Surrogate-model predictions

| Formula | Space group | System | Method | Result |
|---|---|---|---|---|
| diamond-cubic Ge | - | complex of interstitial hydrogen and a nitrogen interstitial | surrogate HSE06 | pair binding energy (H_i(+1) + N_i(-1) → H_i–N_i(0)) 2.24 eV |
| wurtzite GaN | P63mc | Be on Ga's site next to Nb on Ga's site | ML-HSE06 | complex binding energy with E_F at mid-gap 1.11 eV |